Estimates for ideal, clean interfaces

* L21 Co2FeAl(110) on loellingite FeAs2(001): ML-r2SCAN+rVV10 (remark: this method failed a lab check: work of separation) ideal work of separation 3.06 J m-2
* cubic Li2AgSb(100) on cubic Ge(100): ML-r2SCAN+rVV10 ideal work of separation 1.31 J m-2
* Fm-3m PaN(111) on Fm-3m Pt(111): ML-r2SCAN+rVV10 ideal work of separation 6 J m-2
* Pt(111) deposited on IrO2(100): ML-r2SCAN+rVV10 (remark: this method has passed no lab check, and failed one on pairs that react) ideal work of separation 2.5 J m-2
* Zr(0001) on YVO4(110) (zircon structure): ML-r2SCAN+rVV10 (remark: this method failed a lab check: a work of adhesion's change between two substrates) ideal work of separation 2.28 J m-2
* hexagonal Ru(0001) on C49 ZrSi2(021): ML-r2SCAN+rVV10 ideal work of separation 4.19 J m-2
* tetragonal Ta2Ni(110) on hexagonal Y5Ge3(0001): ML-r2SCAN+rVV10 ideal work of separation 3.62 J m-2
* MoSi2-type TaNi2(112) on orthorhombic PdSi(011): ML-r2SCAN+rVV10 ideal work of separation 4 J m-2
* hexagonal Ti(10-10) on cubic NbO(100): ML-r2SCAN+rVV10 ideal work of separation 4.4 J m-2
* cubic TiW(100) [bcc (100)] on AuCu3-type TmIn3(100): ML-r2SCAN+rVV10 ideal work of separation 3.47 J m-2
* tetragonal Ni3P(110) on tetragonal Zr2Ni(101): ML-r2SCAN+rVV10 ideal work of separation 3.73 J m-2
* P-31m Ta2N(11-2-1) on P4/mmm NbRu(110): ML-r2SCAN+rVV10 ideal work of separation 4.46 J m-2